crystal & space group & theory & remark & highest-frequency Γ mode without LO–TO splitting [1/cm] \\
\hline
Co$_2$MnAu & Aem2 & ML-r²SCAN & without LO-TO splitting & 257 \\